Estimated by a model fitted to DFT

Crystal, Symmetry, System, Method, Result
alpha-quartz SiO2, P3221, S on O's site next to Y on Si's site, ML-predicted HSE06, complex binding energy for (S_O–Y_Si)^0 from S_O^0 + Y_Si^0 (positive = bound) 2.06 eV
Al2O3, "R-3c, no. 167", "tungsten diffusing interstitially, corundum, q = +6", estimated r²SCAN, migration barrier 4.9 eV
SiC, P63mc, "Ru migration by the vacancy mechanism, 4H, on C's site, paired with a vacancy of C, charge +2", ML-predicted HSE06, migration barrier 5.66 eV
cubic diamond (C), -, fluorine at an interstitial site adjacent to a substitutional beryllium dopant (F_i–Be_C), estimated HSE06, complex binding energy for (Be_C–F_i)^0 from Be_C^+ + F_i^- (positive = bound) 3.48 eV